Crystal, Method, Remark, Valence band offset Ev(film) − Ev(substrate) [eV]
cubic ScN(100)/ferroelectric orthorhombic HfO2(110) heterointerface, ML-r²SCAN+rVV10 with HSE06 band edges, -, 2.46
cubic InP(111)A/hexagonal BaAgP(0001) heterointerface, ML-r²SCAN+rVV10 with HSE06 band edges, -, -1.03
P21/c NdPO4(001) on F-43m InP(100), ML-r²SCAN+rVV10 with HSE06 band edges, 4f levels left out, -3.64
cubic Li2S(110)/trigonal Te(10-10) heterointerface, ML-r²SCAN+rVV10 with HSE06 band edges, -, -1.46
orthorhombic perovskite KNbO3(010)/tetragonal CuInS2(101) heterointerface, ML-r²SCAN+rVV10 with HSE06 band edges, -, -2.68
Pm-3m BaSnO3(110) on R-3c Al2O3(0001), ML-r²SCAN+rVV10 with HSE06 band edges, -, 0.15
wurtzite-derived Zn2PN3(100)/trigonal AlPO4(0001) heterointerface, ML-r²SCAN+rVV10 with HSE06 band edges, -, 2.38
"hexagonal K3Bi(10-10)/tetragonal SrCu2O2(101) heterointerface, lattice match 2", ML-r²SCAN+rVV10 with HSE06 band edges, -, 1.43
orthorhombic Te2SO7(010)/cubic GaSb(110) heterointerface, ML-r²SCAN+rVV10 with HSE06 band edges, -, -4.61
tetragonal BaWO4(001)/orthorhombic CaSnO3(001) heterointerface, ML-r²SCAN+rVV10 with HSE06 band edges, -, -0.76
"cubic ScNiBi(110)/cubic BaSnO3(100) heterointerface, lattice match 2", ML-r²SCAN+rVV10 with HSE06 band edges, -, 3.39
trigonal Ho2O2Se(0001)/rhombohedral In2O3(0001) heterointerface, ML-r²SCAN+rVV10 with HSE06 band edges, 4f levels left out, 2.60
Fm-3m Li2Te(111) on P-3m1 La2O3(0001), ML-r²SCAN+rVV10 with HSE06 band edges, -, 1.74
α-CaF2(111)/tetragonal SmSF(001) heterointerface, ML-r²SCAN+rVV10 with HSE06 band edges, 4f levels left out, -3.88
orthorhombic PdS2(001)/rhombohedral Ba3Nb2O8(0001) heterointerface, ML-r²SCAN+rVV10 with HSE06 band edges, -, 0.69
Pnma YCuS2(100) on Ibam SiS2(010), ML-r²SCAN+rVV10 with HSE06 band edges, -, 1.16
cubic BaO(100)/rhombohedral InBO3(10-14) heterointerface, ML-r²SCAN+rVV10 with HSE06 band edges, -, 2.96
hexagonal WSe2(0001)/cubic Y2Ti2O7(100) heterointerface, ML-r²SCAN+rVV10 with HSE06 band edges, -, 1.88
Aem2 Bi2TeO5(100) on P-4m2 Ga2AsP(100) [zincblende (110)], ML-r²SCAN+rVV10 with HSE06 band edges, -, -2.00
Cmcm Sr2Ta2O7(010) on F-43m BP(110), ML-r²SCAN+rVV10 with HSE06 band edges, -, -2.20
hexagonal GaN(0001)B/cubic Rb2PtCl6(100) heterointerface, ML-r²SCAN+rVV10 with HSE06 band edges, -, 1.52
orthorhombic Sb2S3(100)/cubic Na2Se(111) heterointerface, ML-r²SCAN+rVV10 with HSE06 band edges, -, -0.53
Pnma Zr3N4(100) on Fm-3m SrO(100), ML-r²SCAN+rVV10 with HSE06 band edges, -, 1.66
cubic NaBr(100)/bixbyite Ho2O3(110) heterointerface, ML-r²SCAN+rVV10 with HSE06 band edges, 4f levels left out, -0.21
"cubic Si(110)/cubic Si(110) heterointerface, lattice match 2", ML-r²SCAN+rVV10 with HSE06 band edges, -, -0.01
"rhombohedral RbSmS2(11-20)/cubic Rb2S(110) heterointerface, lattice match 2", ML-r²SCAN+rVV10 with HSE06 band edges, 4f levels left out, -0.30
SiO2(001) (P4_12_12)/orthorhombic Sb2S3(100) heterointerface, ML-r²SCAN+rVV10 with HSE06 band edges, -, -3.19
NaCl-type KI(110)/cubic ZrO2(110) heterointerface, ML-r²SCAN+rVV10 with HSE06 band edges, -, 0.81
orthorhombic Ca2SiO4(010)/trigonal CaMg2N2(0001) heterointerface, ML-r²SCAN+rVV10 with HSE06 band edges, -, -3.24
rhombohedral BiFeO3(11-20)/tetragonal SnO2(110) heterointerface, ML-r²SCAN+rVV10 with HSE06 band edges, -, 0.90
hexagonal ZnS(10-10) [4H polytype]/tetragonal Sr2ZnN2(001) heterointerface, ML-r²SCAN+rVV10 with HSE06 band edges, -, -1.65
orthorhombic SnS(100)/tetragonal CdZnTe2(001) [zincblende (100)] heterointerface, ML-r²SCAN+rVV10 with HSE06 band edges, -, -0.21